Estimates from a network trained on simulations for possibly hypothetical materials (not simulated directly):

| Compound | Space group | System | Functional | Remark | Result |
|---|---|---|---|---|---|
| Ni3Rh5 | Cmmm | neutral Ni vacancy, Ni-rich | ML-r2SCAN | - | formation energy 1.57 eV |
| ScRh2Sb | No. 139 | - | ML-r2SCAN | - | plasma frequency ωp 3.04 eV |
| BaSr2Ir2H12Te | No. 12 | - | ML-r2SCAN | - | predicted Eg 2.13 eV |
| YHTe | No. 194 | - | ML-HSE06 | - | predicted Eg 2.00 eV |
| Tl (0001) on top of rutile-structured MgF2 (110) | - | - | ML-r2SCAN+rVV10 with HSE06 band edges | - | n-type barrier height 2.09 eV |
| Re (0001) on top of rutile-structured RuO2 (101) | - | - | ML-r2SCAN+rVV10 | this method failed a lab check | W_sep 3.42 J m⁻² |
| Ra3La2O5I2 | No. 19 | - | ML-r2SCAN | - | effective mass of electrons 0.53 m₀ |
| Sn2Co5Mg | No. 139 | - | ML-r2SCAN | - | predicted Eg 0.00 eV |
| Rh5Zn2Sn | No. 69 | (112) slab | ML-r2SCAN | - | surface energy 1.69 J m⁻² |
| 3C-Ag (111)/monoclinic InGa3N4 (010) [wurtzite (11-20)] | - | - | ML-r2SCAN+rVV10 with HSE06 band edges | this method failed a lab check | n-type barrier height 0.54 eV |
| CdBr2·H2O | No. 12 | - | ML-r2SCAN+rVV10 | - | predicted Eg 3.25 eV |
| La5Cu5O13 | No. 2 | (103) slab | ML-r2SCAN | - | workfunction 4.70 eV |